Machine-learning estimates for real and hypothetical materials

Y₄CuIn₁₂ (Im-3m) by ML-r2SCAN -> reflectance (450 nm) 66.0 %
Cr3PtGa2 (P4/mmm) by ML-r2SCAN -> elastic constant (C44) 92.6 GPa
BaPd₂SiP (I4mm) by ML-r2SCAN -> sunlight absorbed by an opaque piece 49.2 %
HoPdIn (P-62m) by ML-r2SCAN -> lowest plasmon 12.7 eV